A fitted model's guesses for known or invented materials (not calculations):

Task: estimate the ML-r2SCAN result for Y8MoW3N12 [Immm].
Answer: bare plasma frequency ω_pl 2.80 eV

Q: What does ML-r2SCAN give for Hf₂Ru₃Sn [P4/mmm]?
A: The elastic shear modulus is 107 GPa.

Task: estimate the ML-r2SCAN+rVV10 result for SrYAgS₃ [P2₁/m].
Answer: formation energy from the elements -1.87 eV per atom

Task: estimate the ML-r2SCAN result for TmTaSi [Cmcm].
Answer: bare plasma frequency ω_pl 3.62 eV